These calculated values have been blurred a little, so none is exact

Formula, Symmetry, Case, Method, Remark, Result
monoclinic ZrO2, -, interstitial C in charge state +4, approximate HSE06, -, rate-limiting migration barrier (along [0 0 1]) 0.79 eV
InGaAs2, P-4m2, "interstitial Ca diffusion, ordered zinc-blende, charge +2", approximate r2SCAN, -, hopping barrier for long-range diffusion (within the (0 0 1) plane) 1.75 eV
SiC, P63mc, "diffusing Co interstitials [+1], 4H, unpaired electrons: 2", approximate HSE06, -, hopping barrier for long-range diffusion (within the (0 0 1) plane) 2.83 eV
hexagonal La2O3, -, Pd_int^0, approximate HSE06, -, diffusion barrier (within the (0 0 1) plane) 0.39 eV
HfO2, Pca21, "F on O moving with a neighbouring V_O, q = +3, polar orthorhombic", approximate HSE06, "The guest and the vacancy have formal charges of one sign, so they may repel, and be kept together only by the definition", hopping barrier for long-range diffusion (along [0 0 1]) 0.42 eV
BeO, -, "interstitial Mg atom in charge state +2, wurtzite", approximate r2SCAN, "In r2SCAN a form with the displaced host atom further from the guest, or the host further rearranged, lies up to 0.2 eV below the lowest compact form", activation energy for migration (within the (0 0 1) plane) 1.44 eV
rutile GeO2, -, Be_i^+2, approximate r2SCAN, -, migration barrier (along [0 0 1]) 0.68 eV
"SiGe, ordered as zinc blende (the real alloy is random)", -, interstitial Li [+1], approximate HSE06, -, rate-limiting migration barrier (in all three dimensions) 0.48 eV
zinc-blende InP, -, +1 state of interstitial Na, approximate r2SCAN, -, energy barrier for diffusion (excluding formation) (in all three dimensions) 0.75 eV
zinc-blende ZnS, -, "Co atom at an interstitial site, q = +2, unpaired electrons: 3", approximate r2SCAN, -, diffusion barrier (in all three dimensions) 1.26 eV
SnO, P4/nmm, "Zn_int in charge state +2, tetragonal", approximate HSE06, -, hopping barrier for long-range diffusion (within the (0 0 1) plane) 0.97 eV
AlAs, F-43m, "vacancy-mediated Ga_Al (V_Al partner) with charge -3, zinc-blende", approximate r2SCAN, -, diffusion barrier (in all three dimensions) 1.89 eV